In place of calculations or measurements, all entries below give a machine-learned model's estimate of what the named method would yield. Some random noise has been added.

Going by estimated r2SCAN+rVV10, the relaxed adhesion energy (work per area to split the interface, minimized over which surface keeps the impurity) for Mo-terminated MoB2(0001) (rhombohedral MoB2 type) covered first with F at 0.14 monolayer coverage and then with Be(0001) (remark: this method has passed no lab check, and failed one on pairs that react) should be 2.65 J/m2.
The estimated HSE prediction for the association energy (neutral pair from neutral constituents, > 0 is attractive) of Au on C's site next to O on C's site in C (Fd-3m) is 6.0 eV.
The estimated HSE E_bind (isolated defects minus complex) for neutral pair from neutral constituents for Ge on Zn's site next to Te on S's site in zinc-blende ZnS (F-43m) is about 1.3 eV.
If you need the binding energy (positive if they attract) (between neutral defects) for the (Mo_i–Sr_Ge) defect complex in α-germanium, estimated HSE gives 2.2 eV.
The table lists the estimated HSE binding energy (positive if they attract) (between neutral defects) for the vanadium interstitial next to a Ca dopant on a Si site in zinc blende Si₀.₅Ge₀.₅ (F-43m, alloy in an ordered configuration) as 2.0 eV.
Checked the estimated r²SCAN relaxed work of separation (cost per unit area of detaching the film, with the impurity on the more favourable face) for the Sb(0001)/Nb-terminated NbB2(0001) (aluminium diboride type) interface with 5.5e14 Cl atoms per square centimetre (remark: not checked against measurements) and got about 0.1 J/m2.
Modelling an extra Co atom between lattice sites at the plane of contact between PdSi (MnP type) and Ge(001) (remark: an idealized interface) with estimated r²SCAN, one finds that the interfacial dopant segregation energy is -2.5 eV.
Using estimated r2SCAN+rVV10, we find that the interfacial work of separation (both surfaces relaxed, impurity retained by the one that binds it more strongly) for a layer of Bi(0001) on a substrate of LaScO3(010) (orthorhombic perovskite type) with F at 2.3 atoms per nm² sandwiched between them (remark: this method failed a lab check: a work of adhesion's change between two substrates) is 0.36 J/m2.
The short answer is that the estimated r2SCAN+rVV10 work of separation (relaxed, with the impurity staying on whichever surface gives the lower energy) for a layer of Fe(110) on a substrate of La-terminated La2SiO5(010) (X1 oxyorthosilicate type) with an amount of Cl equivalent to 1/3 ML sandwiched between them (remark: this method failed a lab check: a work of adhesion's change between two substrates) is about 0.8 J/m2.
If estimated HSE is used for B_Ge-Cr_i in rutile GeO2 (P42/mnm), the resulting binding energy of the complex for neutral defects (positive if bound) is about 5.46 eV.
The estimated r²SCAN number for the bulk-to-interface segregation energy of the Hf5Si3/Si(111) interface with an extra Pt atom between lattice sites (remark: an idealized interface) is -1.68 eV.
Estimated r²SCAN minimum segregation energy (interface minus semiconductor interior, at the most favourable site) for interstitial O at the boundary between SiGe(001) and a film of NiSi (remark: an idealized interface): -2.03 eV.
Next is Br on Ge's site next to Cl on Ge's site in diamond-cubic Ge (Fd-3m), where estimated HSE puts the pairing energy for neutral defects (energy cost of separating the pair) at 2.4 eV.
Estimated HSE puts the trapping energy (energy released when the neutral cluster binds one more neutral interstitial) for a single F interstitial added to the dopant-decorated vacancy SeV in Si at about 2.94 eV.
The estimated r²SCAN data give the relaxed work of separation (impurity left on the energetically preferred surface) for the Sn(100)/HfSi(210) (FeB type) interface after the addition of 1.2e15 atoms/cm² of C (remark: not checked against measurements) as 0.55 J/m2.
We consider Rh(111) on VN(001) (rock salt type) with 10.9 atoms of S per square nanometre where the two meet (remark: this method has passed no lab check, and failed one on pairs that react), for which the estimated r2SCAN+rVV10 film-substrate work of separation (including relaxation, with the impurity remaining on the surface where it is more stable) is 0.89 J/m2.
Going by estimated HSE, the binding energy of the complex for neutral defects (positive = bound) for a defect pair of the S interstitial and a Ga substitutional on Ge in zinc blende Si0.5Ge0.5 (ordered alloy phase) should be about 0.79 eV.
